Rough figures, taken from calculations and perturbed at random

Crystal & Space group & Case & Method & Remark & Result \\
\hline
baddeleyite-type HfO2 & - & Lu-N pair (Lu_Hf–N_O) & approximate HSE06 & the host may rearrange around Lu_Hf–N_O(+1) & E(+/2-) - E_VBM 2.34 eV \\
2H-AlN & - & Mg-vacancy pair (Mg_Al–V_Al) & approximate HSE06 & Mg_Al–v_Al(+2) can rearrange into a lower defect; the host may rearrange around Mg_Al–v_Al(+2); Mg_Al–v_Al can rearrange into a lower defect & E(2+/0) - E_VBM 0.5 eV \\
cubic BAs & F-43m & As-H pair (As_B–H_i) & approximate HSE06 & - & E(+/0) - E_VBM 1.67 eV \\
4H-SiC & P63mc & Mg on Si's site next to interstitial O & approximate HSE06 & - & E(-/2-) - E_VBM 2.34 eV \\
bixbyite In2O3 & - & Ge-Zn pair (Ge_In–Zn_In) & approximate HSE06 & - & E(+/0) - E_VBM 0.59 eV \\
monoclinic Ga2O3 & - & C incorporated on the O sublattice (C_O) & approximate HSE06 & - & E(4+/0) - E_VBM 2.37 eV \\
h-BN & P63/mmc & Mg-O pair (Mg_B–O_N) & approximate HSE06 & - & E(+/0) - E_VBM 0.74 eV \\
low quartz (SiO2) & - & Al-K pair (Al_Si–K_i) & approximate HSE06 & - & E(+/0) - E_VBM 0.25 eV \\
diamond cubic Si & - & In-S pair (In_Si–S_Si) & approximate HSE06 & - & E(+/0) - E_VBM 0.62 eV \\
wurtzite GaN & P63mc & Ge on Ga's site next to interstitial N & approximate HSE06 & - & E(2+/+) - E_VBM 1.8 eV \\
monoclinic ZrO2 & P21/c & vacancy-H pair (V_O–H_i) & approximate HSE06 & the atom fills the vacancy & E(3+/+) - E_VBM 1.82 eV \\
molybdenite (MoS2) & P63/mmc & C-vacancy pair (C_S–V_Mo) & approximate HSE06 & C_S–v_Mo can rearrange into a lower defect & E(0/-) - E_VBM 0.52 eV \\